Neural-network predictions for possibly hypothetical materials (not first-principles results)

We ran ML-r2SCAN with HSE06 band edges on Si vacancy in Os3IrGaSi3 in R3 (in the growth that favours it most) (remark: further charges may be stable) and found that its formation energy with Fermi level in mid gap is 2.14 eV.
We ran ML-r2SCAN+rVV10 on cubic Cs<sub>2</sub>TeCl<sub>6</sub>(110) covered by monoclinic Cu<sub>2</sub>SiS<sub>3</sub>(010) (remark: this method failed a lab check) and found that its work of separation is 0.28 J/m².
We ran ML-DFT-r2SCAN on amorphous Al47Hf38Ti15 oxide (remark: a learned potential made the glass) and found that its static dielectric constant is 15.1.
We ran ML-DFT-r2SCAN on a neutral vacancy on the Cu sublattice (V<sub>Cu</sub>) in hexagonal Ca<sub>2</sub>CuMg<sub>2</sub>P<sub>3</sub> (calcium copper magnesium phosphide) in #194 (at the Cu-rich extreme) and found that its formation energy is 0.62 eV.
When a Pb<sub>0.5</sub>Sr<sub>0.5</sub>ZrO<sub>3</sub>/Pb<sub>0.5</sub>Sr<sub>0.5</sub>HfO<sub>3</sub> heterostructure, (001) orientation, at the in-plane lattice constant of KTaO<sub>3</sub> is calculated with an ML model of a dielectric-dependent hybrid with spin–orbit coupling (remark: this method failed a lab check), the electron barrier from the first layer into the second is -0.37 eV.
We ran ML-r2SCAN+rVV10 with HSE06 band edges on the cubic GaP(110)/cubic HfO<sub>2</sub>(111) heterointerface and found that its valence offset (film less substrate) is 2.69 eV.
We ran ML-DFT-HSE06 on monoclinic TbCuS<sub>2</sub> (terbium copper sulfide) in #14 and found that its electronic permittivity is 7.45.
When Y2ScSb3 in P-3m1 is calculated with ML-DFT-r2SCAN, the plasma frequency is 2.34 eV.
We ran ML-r2SCAN+rVV10 with HSE06 band edges on the cubic RbI(100)/cubic MgAl<sub>2</sub>O<sub>4</sub>(110) heterointerface and found that its valence offset (film less substrate) is 1.28 eV.
When the (60-1) surface of monoclinic Ca<sub>15</sub>O<sub>14</sub> (calcium oxide) in #12 is calculated with ML-RPBE, the adsorption energy of H by RPBE is -0.60 eV.
We ran ML-HSE06 with spin–orbit coupling on a Ga<sub>0.875</sub>Al<sub>0.125</sub>As/In<sub>0.25</sub>Ga<sub>0.75</sub>As<sub>0.5</sub>P<sub>0.5</sub> heterostructure, (001) orientation, at the in-plane lattice constant of In<sub>0.625</sub>Ga<sub>0.375</sub>P (remark: this method failed a lab check) and found that its hole barrier from the first layer into the second is 0.13 eV.
When In0.75Al0.1875Ga0.0625As0.75Sb0.25/In0.5Al0.5As on InAs(001) is calculated with ML-HSE06 with spin–orbit coupling (remark: this method failed a lab check), the hole barrier from the first layer into the second is 0.26 eV.